According to ML-r2SCAN+rVV10 with HSE06 band edges, GeO₂(101̄0) [P3₁21]/CeO₂(111) [Fm3̄m] has a band offset VBM(GeO₂) − VBM(CeO₂) of -0.8 eV.